Values estimated by a neural network for known or invented materials (not calculations)

the Ag(001)/Ca-terminated CaTiO$_{3}$(010) interface was studied in ML-r2SCAN+rVV10 with HSE06 band edges, where its Schottky barrier to the conduction band equals 1.35 eV.